Approximate values from a learned model for materials that may not exist (not simulated directly)

1. Sn<sub>18</sub>GaSc<sub>30</sub>Si<sub>5</sub> [P-1, #2]: ML-DFT (r2SCAN) B<sub>0</sub> 78 GPa
2. GaAgBa<sub>2</sub>N [P2<sub>1</sub>/m, #11]: ML-DFT (r2SCAN) B<sub>0</sub> 32.9 GPa